Machine-learning estimates, not calculations

According to estimated HSE06, a complex of C substituting for S and Lu substituting for W in tungstenite (tungsten(IV) sulfide) (space group #194) has a binding energy of the complex (positive means attraction) for (C<sub>S</sub>–Lu<sub>W</sub>)′′ from C<sub>S</sub>′ + Lu<sub>W</sub>′ of -0.47 eV.

According to estimated HSE06, a complex of C substituting for N and an Al self-interstitial in aluminium nitride (AlN) has a binding energy of the complex (positive means attraction) for (C<sub>N</sub>–Al<sub>i</sub>)<sup>••</sup> from C<sub>N</sub>′ + Al<sub>i</sub><sup>•••</sup> of 2.93 eV.